The following values are all machine-learning estimates of the named functional's results, rather than calculations or measurements. Some random noise has been added.

With exchange and correlation described by estimated HSE06, the defect-defect binding energy for a defect pair in SiGe, ordered as zinc blende (the real alloy is random) with substitutional Sc on the Si site next to a single Hf atom replacing Si (remark: all defects neutral) is 0.09 eV.
Note that the estimated r2SCAN minimum segregation energy (interface minus semiconductor interior, at the most favourable site) for an interstitial Pd atom placed at the BaSi6-on-Si(001) interface (remark: an idealized interface) is -1.6 eV.
The predicted film-substrate work of separation (including relaxation, with the impurity remaining on the surface where it is more stable) for the TiN(001)/PtSi(011) (MnP structure) interface after the addition of 3.4 atoms of H per square nanometre (remark: this method has passed no lab check, and failed one on pairs that react), using estimated r2SCAN+rVV10, is 1.52 J/m².
Next is MoSi2(001) (molybdenum disilicide structure) coated with Al(001), with 9.8e14 atoms/cm² of Zr at the boundary (remark: this method has passed no lab check, and failed one on pairs that react), where estimated r2SCAN+rVV10 puts the impurity-modified work of separation at about 4.2 J/m².
For an interstitial Ti atom trapped by the BeV complex in Si (remark: all defects neutral), estimated HSE06 gives the incremental interstitial binding energy as 3.5 eV.
With exchange and correlation described by estimated r2SCAN+rVV10, the relaxed work of adhesion for a film of Sb(0001) on Ta-ended ε-Fe2N-type Ta2N(0001) with C at a dose of 4.1e14 cm^-2 at the interface (remark: this method has passed no lab check, and failed one on pairs that react) is 1.6 J/m2.
In the estimated r2SCAN description of a single Be atom replacing Si at the SiGe(001) face beneath a layer of amorphous Nb0.9Ti0.1O2.45 (remark: an idealized interface; a learned potential made the glass), the segregation energy per atom (most stable interface position minus a position inside the semiconductor) is about -1.8 eV.
In estimated r2SCAN, the relaxed adhesion energy (work per area to split the interface, minimized over which surface keeps the impurity) associated with B-ended NbB2(0001) (aluminium diboride structure) covered first with 12.0 atoms/nm² of Zr and then with Cu(111) (remark: not checked against measurements) is about 3.90 J/m2.
According to estimated HSE06, the binding energy (separated minus paired, all defects neutral) for hafnon, HfSiO4 containing substitutional Ni on the Hf site and the S_i defect as nearest neighbours equals 3.84 eV.
For a film of Cu(111) on Al2O3(0001) (corundum structure) with 5.1 atoms/nm² of Zr at the interface (remark: this method failed a lab check: a work of adhesion's change between two substrates), the estimated r2SCAN+rVV10 relaxed work of separation (impurity left on the energetically preferred surface) is 2.8 J/m².
Based on estimated HSE06, the binding energy (cost of moving the two defects far apart, all species neutral) for the 1NN complex of substitutional Bi on the As site with a single Al atom replacing B in BAs (F-43m) is estimated at about -0.2 eV.
As for the vacancy-centred SV cluster in Si after capturing an extra W atom between lattice sites, the attachment energy (one extra neutral interstitial joining a neutral cluster, positive if bound) with estimated HSE06 comes out at 2.4 eV.
As for the Au(111)/LaScO3(001) (orthorhombic perovskite structure) interface after the addition of B impurities at 7.2e14 cm⁻² (remark: this method failed a lab check: a work of adhesion's change between two substrates), the relaxed work of separation (cost per unit area of detaching the film, with the impurity on the more favourable face) with estimated r2SCAN+rVV10 comes out at 1.67 J/m2.
With the estimated HSE06 functional, the binding energy (energy released when two neutral defects form a neutral pair) for As substituting for Cd adjacent to F occupying one Te site in CdTe works out to 0.6 eV.
For interstitial C added to a vacancy with four Be on neighbouring lattice sites in silicon (remark: all defects neutral), the estimated HSE06 incremental interstitial binding energy is 1.8 eV.
The neutral complex binding energy for In at a site normally held by Ge adjacent to a single Re atom replacing Si in SiGe, according to estimated HSE06, is about 0.3 eV.
Question: For Au(001)/bixbyite-type In2O3(110) with 6.9 atoms/nm² of B between film and substrate (remark: this method failed a lab check: a work of adhesion's change between two substrates), what is the relaxed interfacial work of separation in estimated r2SCAN+rVV10? Answer: 1.6 J/m2.
Estimated r2SCAN | the Pt/Si(110) heterointerface hosting an extra W atom between lattice sites (remark: an idealized interface) | dopant segregation energy (positive if the dopant prefers the semiconductor interior to every interface site) | about -1.91 eV
